Task: estimate the ML-r2SCAN result for hexagonal EuHf<sub>2</sub>Zn<sub>5</sub>Ni (P-6, No. 174).
Answer: volume-normalised absorption cross-section of a small spherical particle in water over 700–1350 nm 5.15 μm²/μm³

Q: What does ML-r2SCAN give for orthorhombic ThWGe<sub>2</sub> (Pnma, No. 62)?
A: The volume-normalised absorption cross-section of a small spherical particle in water over 700–1350 nm is 4.70 μm²/μm³.

Task: estimate the ML-r2SCAN result for Mn2AlC (R3m).
Answer: volume-normalised absorption cross-section of a small spherical particle in water over 700–1350 nm 4.62 μm²/μm³

Task: estimate the ML-r2SCAN result for orthorhombic Mg<sub>2</sub>Ni<sub>3</sub>Al<sub>5</sub> (Cmc2<sub>1</sub>, No. 36).
Answer: volume-normalised absorption cross-section of a small spherical particle in water over 700–1350 nm 4.01 μm²/μm³

Task: estimate the ML-r2SCAN result for Ni2CuGa (P-3).
Answer: volume-normalised absorption cross-section of a small spherical particle in water over 700–1350 nm 4.93 μm²/μm³

Q: What does ML-r2SCAN give for orthorhombic YMgZn (Pnma, No. 62)?
A: The volume-normalised absorption cross-section of a small spherical particle in water over 700–1350 nm is 5.66 μm²/μm³.

Task: estimate the ML-r2SCAN result for monoclinic Fe<sub>5</sub>CoAl<sub>6</sub> (P2/m, No. 10).
Answer: volume-normalised absorption cross-section of a small spherical particle in water over 700–1350 nm 4.96 μm²/μm³

Q: What does ML-r2SCAN give for monoclinic AuInP<sub>2</sub> (C2/m, No. 12)?
A: The volume-normalised absorption cross-section of a small spherical particle in water over 700–1350 nm is 5.74 μm²/μm³.

Q: What does ML-r²SCAN+rVV10 give for monoclinic Y<sub>3</sub>Al<sub>6</sub>Sn<sub>2</sub>SbAs<sub>6</sub> (P2<sub>1</sub>/m, No. 11)?
A: The volume-normalised absorption cross-section of a small spherical particle in water over 700–1350 nm is 3.21 μm²/μm³.

Task: estimate the ML-r2SCAN result for monoclinic CrNb<sub>5</sub> (C2/m, No. 12).
Answer: volume-normalised absorption cross-section of a small spherical particle in water over 700–1350 nm 3.90 μm²/μm³

Q: What does ML-r²SCAN+rVV10 give for cubic YAlFe<sub>7</sub>Ru (F-43m, No. 216)?
A: The volume-normalised absorption cross-section of a small spherical particle in water over 700–1350 nm is 4.25 μm²/μm³.

Task: estimate the ML-r²SCAN+rVV10 result for monoclinic AgPtTe<sub>4</sub> (P2/m, No. 10).
Answer: volume-normalised absorption cross-section of a small spherical particle in water over 700–1350 nm 3.39 μm²/μm³

Q: What does ML-r2SCAN give for cubic Sc<sub>6</sub>Ir<sub>16</sub>Al<sub>7</sub> (Fm-3m, No. 225)?
A: The volume-normalised absorption cross-section of a small spherical particle in water over 700–1350 nm is 4.47 μm²/μm³.

Q: What does ML-r2SCAN give for tetragonal WZnPt<sub>2</sub> (I4/mmm, No. 139)?
A: The volume-normalised absorption cross-section of a small spherical particle in water over 700–1350 nm is 4.30 μm²/μm³.

Q: What does ML-r2SCAN give for tetragonal ScHf<sub>2</sub>Ir<sub>9</sub> (P4/mmm, No. 123)?
A: The volume-normalised absorption cross-section of a small spherical particle in water over 700–1350 nm is 4.14 μm²/μm³.

Q: What does ML-r2SCAN give for tetragonal K<sub>2</sub>ScPt<sub>4</sub>Zn<sub>3</sub> (P-4m2, No. 115)?
A: The volume-normalised absorption cross-section of a small spherical particle in water over 700–1350 nm is 6.25 μm²/μm³.

Task: estimate the ML-r2SCAN result for GaNbSbO5 (C2, monoclinic).
Answer: volume-normalised absorption cross-section of a small spherical particle in water over 700–1350 nm 7.11 μm²/μm³

Task: estimate the ML-r2SCAN result for tetragonal Mg<sub>13</sub>Ti<sub>3</sub>GaIr<sub>3</sub> (I4mm, No. 107).
Answer: volume-normalised absorption cross-section of a small spherical particle in water over 700–1350 nm 4.26 μm²/μm³

Task: estimate the ML-r2SCAN result for BaCaYMgZn (P-42m).
Answer: volume-normalised absorption cross-section of a small spherical particle in water over 700–1350 nm 7.70 μm²/μm³

Task: estimate the ML-r2SCAN result for orthorhombic Er<sub>2</sub>Ti<sub>12</sub>Ru<sub>9</sub>Pt<sub>4</sub> (Pnma, No. 62).
Answer: volume-normalised absorption cross-section of a small spherical particle in water over 700–1350 nm 3.70 μm²/μm³

Task: estimate the ML-r2SCAN result for tetragonal CdIr<sub>2</sub>O<sub>6</sub> (P4<sub>2</sub>/mnm, No. 136).
Answer: volume-normalised absorption cross-section of a small spherical particle in water over 700–1350 nm 13.0 μm²/μm³

Task: estimate the ML-r2SCAN result for tetragonal Ba<sub>2</sub>PtZn<sub>7</sub> (P-4m2, No. 115).
Answer: volume-normalised absorption cross-section of a small spherical particle in water over 700–1350 nm 4.34 μm²/μm³

Task: estimate the ML-r2SCAN result for orthorhombic TaV<sub>2</sub>W<sub>2</sub> (Cmcm, No. 63).
Answer: volume-normalised absorption cross-section of a small spherical particle in water over 700–1350 nm 4.64 μm²/μm³

Q: What does ML-r2SCAN give for LaNiAg2Sn8Au3 (Pnnm)?
A: The volume-normalised absorption cross-section of a small spherical particle in water over 700–1350 nm is 3.39 μm²/μm³.